- triclinic C8H12Cl2As2O2 (P-1): ML-hybrid DFT (HSE06) predicted band gap 4.70 eV
- orthorhombic CaZnIn2Ge2P4N2 (Aem2): ML-HSE06+D3 predicted band gap 1.38 eV
- monoclinic C10H11BrO2 (P21): ML-hybrid DFT (HSE06) predicted band gap 4.58 eV
- trigonal Mn2Ni6SnRhPb (P-31m): ML-hybrid DFT (HSE06) predicted band gap 0.00 eV
- monoclinic ScTi4S8 (C2/m): ML-hybrid DFT (HSE06) predicted band gap 0.04 eV
- monoclinic NiV2S6 (C2/m): ML-HSE06+D3 predicted band gap 0.00 eV
- orthorhombic Li4Ca2HfPt9Be38 (Imm2): ML-hybrid DFT (HSE06) predicted band gap 0.00 eV
- Mg5TeSe4 (I-4): ML-hybrid DFT (HSE06) predicted band gap 3.40 eV
- In15RuO24 (R3): ML-hybrid DFT (HSE06) predicted band gap 1.66 eV
- orthorhombic ordered MgSn0.5Ge0.5N2 (Pmn21): ML-hybrid DFT (HSE06) predicted band gap 2.68 eV
- Sr11Sb4Te5 (Cc): ML-DD-RSH-CAM with spin-orbit coupling predicted band gap 1.87 eV
- Ac16Ga4P15N5 (Cmc21): ML-hybrid DFT (HSE06) predicted band gap 0.79 eV
- orthorhombic Ba3Er3CuSi2Se9 (Pnma): ML-hybrid DFT (HSE06) (remark: 4f levels left out) predicted band gap 1.47 eV
- rhombohedral HgSnSe (R3m): ML-hybrid DFT (HSE06) predicted band gap 0.61 eV
- TiMnCoPt (F-43m): ML-hybrid DFT (HSE06) predicted band gap 0.00 eV
- Sc2GeS5 (C2/c): ML-HSEsol predicted band gap 2.65 eV